Sm<sub>3</sub>Mg<sub>2</sub>ZnAg<sub>3</sub>Sn<sub>3</sub> (21-32) [P-3m1] by ML-r2SCAN -> workfunction 3.76 eV
Pt<sub>2</sub>HfSi (001) [Pnma] by ML-r2SCAN -> workfunction 4.59 eV